LiIn2AsS2 (space group I-4m2, no. 119), temperature: 300 by ML-DFT-r2SCAN => direction-averaged phonon thermal conductivity of the isotopically pure crystal at 300 K from the Boltzmann transport equation with r2SCAN 10 W/(m K)